Rough figures, taken from calculations and perturbed at random

Calculations on the strontium–yttrium complex (Sr_{Hf}–Y_{Hf}) in polar orthorhombic HfO2 in Pca21, no. 29 with approximate HSE06 yield a pairing energy for neutral defects (energy released on pairing) of 0.23 eV.
With approximate HSE06, we obtain for the calcium–lithium complex (Ca_{Ga}–Li_{Ga}) in hexagonal GaN (remark: the host may rearrange around Ca_Ga–Li_Ga(+1)) a pairing energy for (Ca_{Ga}-Li_{Ga}) (q = +1) formed from Ca_{Ga} (q = 0) + Li_{Ga} (q = +1) (energy released on pairing) of 1.84 eV.